Machine-learning estimates, not calculations

compound & theory & remark & ideal work of separation [J m-2] \\
\hline
Cr$_2$AlC(0001) [P6$_3$/mmc] on a CoSi(110) [P2$_1$3] substrate & estimated r2SCAN+rVV10 & - & 4.26 \\
P4/mmm TiAlN2(001) [rock salt (100)] on I4/mmm Sr3Ti2O7(001) & estimated r2SCAN+rVV10 & this method failed a lab check: work of separation & 1.24 \\
Ir(100) [Fm$\bar{3}$m] on a Pt$_2$Te$_3$(0001) [R$\bar{3}$m] substrate & estimated r2SCAN+rVV10 & - & 2.41 \\
Fm-3m Ir(100) on R-3 NaBiO3(0001) & estimated r2SCAN+rVV10 & this method failed a lab check: work of separation & 2.69 \\
Fm-3m VH2(111) on F-43m GaAs(111)A & estimated r2SCAN+rVV10 & this method failed a lab check: work of separation & 0.95 \\
Sn(110) [I4$_1$/amd] on a Ni$_2$Ge(101) [Pnma] substrate & estimated r2SCAN+rVV10 & - & 2.19 \\
PtSi(100) [Pnma] on a LaNbO$_4$(010) [C2/c] substrate & estimated r2SCAN+rVV10 & this method failed a lab check: work of separation & 1.06 \\
P-3m1 TiTe2(0001) on P6/mmm TaB2(0001) & estimated r2SCAN+rVV10 & - & 1.66 \\
ZrGe$_2$(001) [Cmcm] on a Cs$_2$TeBr$_6$(100) [Fm$\bar{3}$m] substrate & estimated r2SCAN+rVV10 & this method failed a lab check: work of separation & 0.37 \\
Pm-3m Ni3Ge(110) on P43212 ZnP2(001) & estimated r2SCAN+rVV10 & this method failed a lab check: work of separation & 2.83 \\
Fe$_3$Si(110) [Fm$\bar{3}$m] on a SrZnF$_4$(001) [I4$_1$/a] substrate & estimated r2SCAN+rVV10 & this method failed a lab check: work of separation & 1.16 \\
ZnSe(100) [F$\bar{4}$3m] on a SrZn$_2$P$_2$(10$\bar{1}$1) [P$\bar{3}$m1] substrate & estimated r2SCAN+rVV10 & - & 0.88 \\